Values estimated by a neural network for possibly hypothetical materials (not first-principles results):

Calculations on SrNi8Ag4 (I4/mmm) with ML-r2SCAN meta-GGA yield a rms Fermi velocity of 2.8 ×10⁵ m/s. With ML-r2SCAN meta-GGA, we obtain for Y6TaP2S3 (P4mm) a rms Fermi velocity of 4.1 ×10⁵ m/s. Calculations on Ba4Sr2HfTa2Zn21 (Imm2) with ML-r2SCAN meta-GGA yield a rms Fermi velocity of 3.0 ×10⁵ m/s. Calculations on Ho2Sn10Pt3Pb15Au10 (P42/mmc) with ML-r2SCAN meta-GGA yield a rms Fermi velocity of 6.6 ×10⁵ m/s. With ML-r2SCAN meta-GGA, we obtain for Zr3Tc4Ge4 (P-62m) a rms Fermi velocity of 2.6 ×10⁵ m/s. Calculations on YAu12Sn3 (P4/mmm) with ML-r2SCAN meta-GGA yield a rms Fermi velocity of 7.2 ×10⁵ m/s. With ML-r2SCAN meta-GGA, we obtain for La12MgCo6 (Im-3) a rms Fermi velocity of 2.1 ×10⁵ m/s. With ML-r2SCAN meta-GGA, we obtain for ScAu3Pd12 (P4/mmm) a rms Fermi velocity of 3.6 ×10⁵ m/s. With ML-r2SCAN meta-GGA, we obtain for Pr4ZrFePd4Au8 (Cm) a rms Fermi velocity of 3.9 ×10⁵ m/s. Calculations on Nb4Al4Tl5Fe8 (P-43m) with ML-r2SCAN meta-GGA yield a rms Fermi velocity of 2.2 ×10⁵ m/s. Calculations on Sr2Ga3Ag2PtRh (I4/mmm) with ML-r2SCAN meta-GGA yield a rms Fermi velocity of 5.9 ×10⁵ m/s. Calculations on Mn2Ge2MoRh2W (F-43m) with ML-r2SCAN meta-GGA yield a rms Fermi velocity of 3.2 ×10⁵ m/s. Calculations on TiV8Cu4W10Br (P4/nmm) with ML-r2SCAN meta-GGA yield a rms Fermi velocity of 3.4 ×10⁵ m/s. With ML-r2SCAN meta-GGA, we obtain for La2PdSn8 (P4/mmm) a rms Fermi velocity of 6.6 ×10⁵ m/s. Calculations on BaCoSb (P63/mmc) with ML-r2SCAN+rVV10 yield a rms Fermi velocity of 2.7 ×10⁵ m/s. Calculations on Pd2Ni6Zn (P42/mnm) with ML-r2SCAN meta-GGA yield a rms Fermi velocity of 3.4 ×10⁵ m/s.